ML estimates for possibly hypothetical materials (not calculations):

At the ML-r2SCAN level, amorphous Si-N-Zr (36 at.% N and 23 at.% Zr, balance Si, 2.465 g/cm3) (remark: a learned potential made the glass) shows a static dielectric constant ε_0 of 16.0.

According to ML-r2SCAN, amorphous La-Al-O (cation ratio La:Al = 68:32) (remark: a learned potential made the glass) has a static dielectric constant ε_0 of 20.8.

According to ML-r2SCAN, amorphous Nb32Zr30W21Hf17 oxide (remark: a learned potential made the glass) has a static dielectric constant ε_0 of 17.3.

At the ML-r2SCAN level, amorphous Te-Ge-O (cation ratio Te:Ge = 65:35) (remark: a learned potential made the glass) shows a static dielectric constant ε_0 of 15.4.

At the ML-r2SCAN level, amorphous hafnium silicon tantalum oxide (Si/(Hf+Si+Ta) = 0.35, Ta/(Hf+Si+Ta) = 0.05) (remark: a learned potential made the glass) shows a static dielectric constant ε_0 of 11.8.

According to ML-r2SCAN, amorphous Si0.549N0.451:H (29 at.% H, 2.289 g/cm3) (remark: a learned potential made the glass) has a static dielectric constant ε_0 of 7.40.

According to ML-r2SCAN, amorphous Si-Ge-Zr-O (cation ratio Si:Ge:Zr = 68:24:8) (remark: a learned potential made the glass) has a static dielectric constant ε_0 of 4.76.

According to ML-r2SCAN, amorphous HfZrAlON (19.7 at.% Hf, 13.4 at.% Zr, 6.3 at.% Al, 30.3 at.% O and 30.3 at.% N) (remark: a learned potential made the glass) has a static dielectric constant ε_0 of 24.3.

At the ML-r2SCAN level, amorphous hafnium aluminum strontium oxide (Al/(Hf+Al+Sr) = 0.34, Sr/(Hf+Al+Sr) = 0.13) (remark: a learned potential made the glass) shows a static dielectric constant ε_0 of 14.6.

At the ML-r2SCAN level, amorphous N48Si26Y26 oxide (remark: a learned potential made the glass) shows a static dielectric constant ε_0 of 8.8.

According to ML-r2SCAN, amorphous Sb48S18Te13Se21 (remark: a learned potential made the glass) has a static dielectric constant ε_0 of 33.4.

At the ML-r2SCAN level, amorphous Ta-N-C-H (30 at.% N, 15 at.% C and 8 at.% H, balance Ta, 2.643 g/cm3) (remark: a learned potential made the glass) shows a static dielectric constant ε_0 of 16.1.

According to ML-r2SCAN, amorphous yttrium lanthanum niobium phosphorus oxide (La/(Y+La+Nb+P) = 0.38, Nb/(Y+La+Nb+P) = 0.12, P/(Y+La+Nb+P) = 0.08) (remark: a learned potential made the glass) has a static dielectric constant ε_0 of 20.7.

According to ML-r2SCAN, amorphous Bi16B23Se29Te32 (remark: a learned potential made the glass) has a static dielectric constant ε_0 of 18.3.

According to ML-r2SCAN, amorphous W53La35Te12 oxide (remark: a learned potential made the glass) has a static dielectric constant ε_0 of 14.0.

According to ML-r2SCAN, amorphous Si66B34 oxynitride with 18% N (remark: a learned potential made the glass) has a static dielectric constant ε_0 of 4.17.